Calculated results with some random noise added

{"formula": "4H-SiC", "case": "Al_Si-F_i pair", "xc": "approximate HSE06", "binding energy, neutral complex from neutral partners [eV]": 2.89}
{"formula": "monoclinic HfO2", "case": "Sn on Hf's site next to Sr on Hf's site", "xc": "approximate HSE06", "binding energy at E_F = mid-gap [eV]": 0.7}
{"formula": "C", "sg": "Fd-3m", "case": "nearest-neighbour configuration of substitutional Sn on the C site and the Sn-on-C substitution", "xc": "approximate HSE06", "remark": "Sn_C–Sn_C(+1) may not be converged; Sn_C–Sn_C(0) may not be converged", "transition level for +1/0 relative to the VBM [eV]": 2.35}
{"formula": "diamond cubic Si", "sg": "Fd-3m", "case": "complex of Au replacing a Si atom and substitutional Sb on the Si sublattice", "xc": "approximate HSE06", "remark": "at or just beyond a band edge in HSE06", "-1/-2 level relative to the VBM [eV]": 1}
{"formula": "α-quartz SiO2", "case": "complex of a vacancy left by a missing Si atom and the Hf_Si substitutional defect at nearest-neighbour separation", "xc": "approximate HSE06", "remark": "the host may rearrange around Hf_Si–v_Si(-1); Hf_Si–v_Si can rearrange into a lower defect", "reaction energy gain for Hf_Si(0) + v_Si(-1) → Hf_Si–v_Si(-1) [eV]": 4.96}
{"formula": "Si3N4", "sg": "P63/m", "case": "Sn migration by the interstitial mechanism, β-phase, charge 0", "xc": "approximate HSE06", "energy barrier for diffusion (excluding formation) (along [0 0 1]) [eV]": 0.34}
{"formula": "corundum (Al2O3)", "case": "F_O-Hf_Al pair", "xc": "approximate HSE06", "(-1/-2) level measured from the valence band maximum [eV]": 7.17}
{"formula": "HfZrO4", "sg": "Pc", "case": "Al on Zr's site next to Y on Hf's site, an ordered alloy", "xc": "approximate HSE06", "binding energy evaluated at the conduction band's bottom [eV]": -0.11}
{"formula": "monoclinic Ga2O3", "case": "Al_Ga-Al_Ga pair", "xc": "approximate HSE06", "binding energy (positive if they attract) (Al_Ga(0) + Al_Ga(0) → Al_Ga–Al_Ga(0)) [eV]": 0.18}
{"formula": "wurtzite GaN", "case": "complex of a vacant Ga site and an extra, interstitial H atom", "xc": "approximate HSE06", "defect-pair binding energy for v_Ga(0) + H_i(+1) → v_Ga–H_i(+1) [eV]": 2.47}
{"formula": "wurtzite AlN", "case": "Mg at a site normally held by Al directly beside C at a site normally held by N", "xc": "approximate HSE06", "energy lowering upon pairing, C_N(-1) + Mg_Al(-1) → C_N–Mg_Al(-2) [eV]": -1}
{"formula": "baddeleyite (ZrO2)", "case": "Ge_Zr-Ge_Zr pair", "xc": "approximate HSE06", "binding energy of the 0 complex [eV]": 0.21}